ML estimates (not simulated directly)

Q: What does ML-DFT-r2SCAN give for FeCu2Al4 (space group I-4c2)?
A: The predicted energy gap is 0.00 eV.

Q: What does ML-DFT-r2SCAN give for Th2Rh3 (space group Cmcm)?
A: The predicted energy gap is 0.00 eV.

Task: estimate the ML-DFT-r2SCAN result for UP4PdRh4 (space group P4/mmm).
Answer: predicted energy gap 0.00 eV

Q: What does ML-DFT-r2SCAN give for RbNa2AsO4 (space group I-42m)?
A: The predicted energy gap is 4.27 eV.

Q: What does ML-DFT-r2SCAN give for Ta2Ni3Se8 (space group Pbam)?
A: The predicted energy gap is 0.51 eV.

Task: estimate the ML-DFT-r2SCAN result for MgMo6S8 (space group P-1).
Answer: predicted energy gap 0.00 eV

Q: What does ML-DFT-r2SCAN give for La6Sb4O12Te3 (space group Fd-3m)?
A: The predicted energy gap is 0.81 eV.

Task: estimate the ML-DFT-r2SCAN result for V6Ga3Si2Sn (space group P-6m2).
Answer: predicted energy gap 0.00 eV

Q: What does ML-DFT-PBEsol give for La3AlGa13Cu6 (space group P2_12_12)?
A: The predicted energy gap is 0.00 eV.

Q: What does ML-r2SCAN+U give for HfV2O6 (space group Pbcn)?
A: The predicted energy gap is 0.73 eV.

Q: What does ML-DFT-r2SCAN give for InZr2Au6 (space group C2/m)?
A: The predicted energy gap is 0.00 eV.

Task: estimate the ML-DFT-r2SCAN result for Zr4Co3Ru (space group P4/mmm).
Answer: predicted energy gap 0.00 eV